Approximate values from a learned model for known or invented materials (not simulated directly)

crystal & method & remark & Young's modulus [GPa] \\
\hline
amorphous zinc aluminum oxide (Al/(Zn+Al) = 0.17) & ML-r2SCAN+rVV10 & a learned potential made the glass & 92 \\
amorphous Zr–Si–O (11 at.% Zr, 77 at.% Si and 12 at.% O, mass density 2.424 g cm⁻³) & ML-r2SCAN+rVV10 & a learned potential made the glass & 118 \\
amorphous hafnium germanium aluminum oxide (Ge/(Hf+Ge+Al) = 0.23, Al/(Hf+Ge+Al) = 0.11) & ML-r2SCAN+rVV10 & a learned potential made the glass & 130 \\
amorphous Ge–As–Te–Se (25 at.% Ge, 20 at.% As, 26 at.% Te and 29 at.% Se) & ML-r2SCAN+rVV10 & a learned potential made the glass & 20 \\
amorphous Bi–As (69 at.% Bi and 31 at.% As) & ML-r2SCAN+rVV10 & a learned potential made the glass & 29 \\
amorphous tin germanium tungsten calcium oxide (Ge/(Sn+Ge+W+Ca) = 0.26, W/(Sn+Ge+W+Ca) = 0.21, Ca/(Sn+Ge+W+Ca) = 0.11) & ML-r2SCAN+rVV10 & a learned potential made the glass & 76 \\
amorphous CaN (atomic ratio Ca:N = 40:60, mass density 2.818 g cm⁻³) & ML-r2SCAN+rVV10 & a learned potential made the glass & 122 \\
amorphous Si-Zr-O (cation ratio Si:Zr = 86:14) & ML-r2SCAN+rVV10 & a learned potential made the glass & 66 \\
amorphous AlSiON (28.6 at.% Al, 16.8 at.% Si, 10.9 at.% O and 43.7 at.% N) & ML-r2SCAN+rVV10 & a learned potential made the glass & 227 \\
amorphous bismuth tungsten niobium tantalum oxide (W/(Bi+W+Nb+Ta) = 0.15, Nb/(Bi+W+Nb+Ta) = 0.09, Ta/(Bi+W+Nb+Ta) = 0.07) & ML-r2SCAN+rVV10 & a learned potential made the glass & 48 \\
amorphous Ge–As–Se–S (25 at.% Ge, 30 at.% As, 28 at.% Se and 17 at.% S) & ML-r2SCAN+rVV10 & a learned potential made the glass & 23 \\
amorphous Fe–Ni–Zr–Al (40 at.% Fe, 35 at.% Ni, 22 at.% Zr and 3 at.% Al) & ML-r²SCAN & a learned potential made the glass; the modulus is about 15% above a fully relaxed glass's & 115 \\
amorphous lead zirconium oxide (Zr/(Pb+Zr) = 0.16) & ML-r2SCAN+rVV10 & a learned potential made the glass & 35 \\
amorphous titanium tantalum lutetium oxide (Ta/(Ti+Ta+Lu) = 0.19, Lu/(Ti+Ta+Lu) = 0.17) & ML-r2SCAN+rVV10 & a learned potential made the glass & 114 \\
amorphous Hf–Zr–Ta (79 at.% Hf, 12 at.% Zr and 9 at.% Ta) & ML-r²SCAN & a learned potential made the glass; the modulus is about 15% above a fully relaxed glass's & 83 \\
amorphous aluminum hafnium scandium titanium oxide (Hf/(Al+Hf+Sc+Ti) = 0.3, Sc/(Al+Hf+Sc+Ti) = 0.21, Ti/(Al+Hf+Sc+Ti) = 0.18) & ML-r2SCAN+rVV10 & a learned potential made the glass & 142 \\
amorphous Sb36Ge9Te48Se7 & ML-r2SCAN+rVV10 & a learned potential made the glass & 21 \\
amorphous lutetium aluminum lanthanum oxide (Lu0.37Al0.31La0.32O1.5) & ML-r2SCAN+rVV10 & a learned potential made the glass & 101 \\
amorphous Ni–W–B (91 at.% Ni, 3 at.% W and 6 at.% B) & ML-r²SCAN & a learned potential made the glass; the modulus is about 15% above a fully relaxed glass's & 130 \\
amorphous indium gallium zinc hafnium oxide (Ga/(In+Ga+Zn+Hf) = 0.33, Zn/(In+Ga+Zn+Hf) = 0.14, Hf/(In+Ga+Zn+Hf) = 0.12) & ML-r2SCAN+rVV10 & a learned potential made the glass & 112 \\
amorphous Fe–Zr–B (61 at.% Fe, 19 at.% Zr and 20 at.% B) & ML-r²SCAN & a learned potential made the glass; the modulus is about 15% above a fully relaxed glass's & 142 \\
amorphous W–Zr (53 at.% W and 47 at.% Zr) & ML-r²SCAN & a learned potential made the glass; the modulus is about 15% above a fully relaxed glass's & 110 \\
amorphous SiCaON (26.1 at.% Si, 18.1 at.% Ca, 26.8 at.% O and 29 at.% N) & ML-r2SCAN+rVV10 & a learned potential made the glass & 115 \\
amorphous Co74B20C6 & ML-r²SCAN & a learned potential made the glass; the modulus is about 15% above a fully relaxed glass's & 185 \\
amorphous Ge–Te–S (26 at.% Ge, 8 at.% Te and 66 at.% S) & ML-r2SCAN+rVV10 & a learned potential made the glass & 13 \\
amorphous titanium aluminum tantalum oxide (Al/(Ti+Al+Ta) = 0.08, Ta/(Ti+Al+Ta) = 0.04) & ML-r2SCAN+rVV10 & a learned potential made the glass & 125 \\
amorphous Fe90B6P4 & ML-r²SCAN & a learned potential made the glass; the modulus is about 15% above a fully relaxed glass's & 148 \\
amorphous As–Se–S (14 at.% As, 47 at.% Se and 39 at.% S) & ML-r2SCAN+rVV10 & a learned potential made the glass & 11 \\
amorphous Si–P–N–H (15 at.% Si, 17 at.% P, 36 at.% N and 32 at.% H, mass density 2.051 g cm⁻³) & ML-r2SCAN+rVV10 & a learned potential made the glass & 74 \\
amorphous tantalum titanium bismuth oxide (Ti/(Ta+Ti+Bi) = 0.4, Bi/(Ta+Ti+Bi) = 0.12) & ML-r2SCAN+rVV10 & a learned potential made the glass & 94 \\
amorphous Al37Zr33Hf30 oxide & ML-r2SCAN+rVV10 & a learned potential made the glass & 147 \\
amorphous Fe72Co13P15 & ML-r²SCAN & a learned potential made the glass; the modulus is about 15% above a fully relaxed glass's & 149 \\